In0.25Ga0.75As/In0.5Al0.3125Ga0.1875P on GaAs(001) was studied in ML-HSE06 + SOC (remark: this method failed a lab check), where its valence band offset Ev(In0.25Ga0.75As) − Ev(In0.5Al0.3125Ga0.1875P) equals 0.8 eV.

Within ML-HSE06 + SOC, In0.8125Ga0.1875As/ZnSe on GaAs(001) (remark: this method failed a lab check) is found to have a valence band offset Ev(In0.8125Ga0.1875As) − Ev(ZnSe) of 1.2 eV.

the In0.875Al0.125As0.5625P0.4375–Al0.5Ga0.5As0.375Sb0.625 heterointerface, coherently strained to (001)-oriented In0.25Ga0.75As was studied in ML-HSE06 + SOC (remark: this method failed a lab check), where its valence band offset Ev(In0.875Al0.125As0.5625P0.4375) − Ev(Al0.5Ga0.5As0.375Sb0.625) equals -0.6 eV.

the In0.875Al0.125As0.375P0.625–In0.375Al0.625Sb heterointerface, coherently strained to (001)-oriented In0.25Al0.75Sb was studied in ML-HSE06 + SOC (remark: this method failed a lab check), where its valence band offset Ev(In0.875Al0.125As0.375P0.625) − Ev(In0.375Al0.625Sb) equals -0.4 eV.

Within ML-HSE06 + SOC, the In0.5Ga0.5As0.9375Sb0.0625–Hg0.3125Cd0.6875S0.3125Se0.6875 heterointerface, coherently strained to (001)-oriented InAs (remark: this method failed a lab check) is found to have a valence band offset Ev(In0.5Ga0.5As0.9375Sb0.0625) − Ev(Hg0.3125Cd0.6875S0.3125Se0.6875) of 0.8 eV.

InAs/In0.5625Al0.4375As0.8125P0.1875 on InP(001) was studied in ML-HSE06 + SOC (remark: this method failed a lab check), where its valence band offset Ev(InAs) − Ev(In0.5625Al0.4375As0.8125P0.1875) equals 0.4 eV.

Within ML-HSE06 + SOC, Si0.15625Ge0.84375/ZnSe on Si0.25Ge0.75(110) (remark: this method failed a lab check) is found to have a valence band offset Ev(Si0.15625Ge0.84375) − Ev(ZnSe) of 1.5 eV.

In0.5Al0.0625Ga0.4375As/In0.875Ga0.125As0.3125P0.6875 on InP(001) was studied in ML-HSE06 + SOC (remark: this method failed a lab check), where its valence band offset Ev(In0.5Al0.0625Ga0.4375As) − Ev(In0.875Ga0.125As0.3125P0.6875) equals 0.2 eV.

Within ML-HSE06 + SOC, the Hg0.625Cd0.375S–Al0.25Ga0.75As heterointerface, coherently strained to (001)-oriented InP (remark: this method failed a lab check) is found to have a valence band offset Ev(Hg0.625Cd0.375S) − Ev(Al0.25Ga0.75As) of -0.8 eV.

Within ML-HSE06 + SOC, the In0.25Ga0.75As–ZnS heterointerface, coherently strained to (001)-oriented Zn0.875Cd0.125S (remark: this method failed a lab check) is found to have a valence band offset Ev(In0.25Ga0.75As) − Ev(ZnS) of 1.8 eV.

Within ML-HSE06 + SOC, the AlAs0.1875Sb0.8125–In0.375Al0.5625Ga0.0625As heterointerface, coherently strained to (001)-oriented InAs (remark: this method failed a lab check) is found to have a valence band offset Ev(AlAs0.1875Sb0.8125) − Ev(In0.375Al0.5625Ga0.0625As) of 0.2 eV.

the GaAs0.4375P0.5625–Al0.125Ga0.875As heterointerface, coherently strained to (001)-oriented Si0.75Ge0.25 was studied in ML-HSE06 + SOC (remark: this method failed a lab check), where its valence band offset Ev(GaAs0.4375P0.5625) − Ev(Al0.125Ga0.875As) equals -0.3 eV.

Within ML-HSE06 + SOC, the In0.5Al0.25Ga0.25As–InAs heterointerface, coherently strained to (001)-oriented InP (remark: this method failed a lab check) is found to have a valence band offset Ev(In0.5Al0.25Ga0.25As) − Ev(InAs) of -0.3 eV.

Within ML-HSE06 + SOC, Al0.0625Ga0.9375As/GaSb on GaAs(001) (remark: this method failed a lab check) is found to have a valence band offset Ev(Al0.0625Ga0.9375As) − Ev(GaSb) of -1.2 eV.

the Hg0.25Zn0.25Mg0.5S–GaAs0.5625Sb0.4375 heterointerface, coherently strained to (001)-oriented InP was studied in ML-HSE06 + SOC (remark: this method failed a lab check), where its valence band offset Ev(Hg0.25Zn0.25Mg0.5S) − Ev(GaAs0.5625Sb0.4375) equals -1.7 eV.

In0.75Al0.25P/Al0.25Ga0.75As0.125P0.875 on GaAs(001) was studied in ML-HSE06 + SOC (remark: this method failed a lab check), where its valence band offset Ev(In0.75Al0.25P) − Ev(Al0.25Ga0.75As0.125P0.875) equals -0.1 eV.